Task: estimate the ML-DFT-HSE06 result for CsNiI$_3$ [#185].
Answer: electronic permittivity 4.08

Task: estimate the ML-DFT-r2SCAN result for Cs5V2Se6 [P1].
Answer: mean lattice thermal conductivity with one isotope of each element at 300 K by the Boltzmann equation in r2SCAN 0.298 W/(m K)